# Learned estimates of DFT results for known or invented materials (not simulated directly)

* FeNi7O48Ta16 (C2/m): ML-r2SCAN+U bulk elastic modulus 209 GPa
* Au3Zn (I4/mcm), (112) surface: ML-RPBE γ_surf 0.61 J m⁻²
* AsPd6Sb2(11-20) (P-62m): ML-r²SCAN work function Φ 4.73 eV
* HoAuSn(100) [F-43m] with a Sn(100) [I41/amd] overlayer: ML-r2SCAN+rVV10 (remark: this method failed a lab check) interface separation energy 1.48 J m⁻²
* AlCl6I (P21), Mg replacing Al (Mg_Al): ML-r2SCAN+rVV10 with HSE06 band edges (remark: further charges may be stable) charge-state transition level (0/-1) referenced to the VBM 1.55 eV
* CrSn2Te4 (P-3m1): ML-r2SCAN+rVV10 (remark: without LO-TO splitting) highest-frequency Γ mode without LO–TO splitting 194 cm^-1
* InAsP (37.5% P)/InAlAs (25% In) heterojunction on a (001) InP substrate: ML-HSE06 with spin–orbit coupling (remark: this method failed a lab check) conduction band discontinuity ΔEc (positive if higher in In0.25Al0.75As) 0.82 eV
* Lu5SrSc5SiO18 (Pc): ML-r2SCAN0 formation enthalpy -3.77 eV per atom
* TaC(100)/1L-WSSe (Se side down) contact: ML-r2SCAN+rVV10 with HSE06 band edges (remark: this method failed a lab check) n-type barrier height 0.45 eV
* AgInS2(110) [I-42d]/CsICl2(01-12) [R-3m] heterojunction: ML-r2SCAN+rVV10 with HSE06 band edges valence band discontinuity ΔEv (positive if higher in AgInS2) 1.11 eV
* ZnO(10-10) [P63mc] with a KrF2(112) [I4/mmm] overlayer: ML-r2SCAN+rVV10 (remark: this method failed a lab check) interface separation energy 1.08 J m⁻²
* GeO6Te2 (Cmc21): ML-r²SCAN elastic shear modulus 31.0 GPa
* Sr(111) coating on Hf-terminated orthorhombic perovskite-structured SrHfO3(010): ML-r2SCAN+rVV10 with HSE06 band edges n-type barrier height 0.76 eV
* Ag(111) coating on tungsten carbide-structured MoC(10−11): ML-r2SCAN+rVV10 (remark: this method failed a lab check) work of interfacial separation per unit area 2.33 J m⁻²
* Hf2O6Zr (I4/m): ML-r²SCAN bulk elastic modulus 155 GPa
* Hf2Sb3(11-20) (R-3m): ML-r²SCAN γ_surf 0.72 J m⁻²
* O7P2Pd (P21), calculated at 300 K: ML-r2SCAN+U κL (isotopically pure) 6.1 W/m-K
* In2MnO5 (Cmc21): ML-r²SCAN elastic shear modulus 61 GPa
* amorphous As20Sb23Si14S37Te6: ML-r2SCAN+D3 (remark: a learned potential made the glass) energy of formation -0.23 eV per atom
* O13Sn7 (P-1): ML-r2SCAN+U and HSE06 static k value 13.8
* sodium germanate (Na2GeO3) (Cc), (110) facet: ML-r²SCAN γ_surf 0.69 J m⁻²
* Cl6KPbSc (P312): ML-r2SCAN+rVV10 effective mass of holes 6.4 m0
* KNbO3/SrHfO3 heterojunction on a (001) KTaO3 substrate: an ML model of a dielectric-dependent hybrid with spin–orbit coupling (remark: this method failed a lab check) conduction band discontinuity ΔEc (positive if higher in SrHfO3) 3.05 eV
* Ni4Sb4TiZr2 (Pm): ML-r²SCAN intraband plasma frequency 1.16 eV
* Mg(0001) [P63/mmc] with a HfW2(100) [Fd-3m] overlayer: ML-r2SCAN+rVV10 (remark: this method failed a lab check) interface separation energy 3.01 J m⁻²
* bilayer PdAsSe: ML-r2SCAN+rVV10 (remark: this method failed a lab check) separation work 0.461 J m⁻²
* AlAsMg4Se4(110) (Cmc21): ML-r²SCAN γ_surf 0.49 J m⁻²
* Si/Zn0.5625Cd0.4375S0.6875Se0.3125 on Ge(110): ML-HSE06 with spin–orbit coupling (remark: this method failed a lab check) conduction band discontinuity ΔEc (positive if higher in Zn0.5625Cd0.4375S0.6875Se0.3125) -0.02 eV
* Ba2Ga3Pd (Fmmm): ML-r²SCAN intraband plasma frequency 3.27 eV
* PbSe(110) [Fm-3m]/PdS(100) [P42/m] heterojunction: ML-r2SCAN+rVV10 with HSE06 band edges valence band discontinuity ΔEv (positive if higher in PbSe) 0.81 eV
* (Ti,U)Ox-inserted amorphous SiO2/HfO2 (inserted cations: 50% Ti, 50% U): ML-r²SCAN (remark: a learned potential made the glass; this method failed a lab check; the HfO2 is largely crystalline) threshold voltage shift ΔVth -0.208 V
* La6ZnAl5 (Cmmm), (111) surface: ML-r²SCAN work function Φ 3.06 eV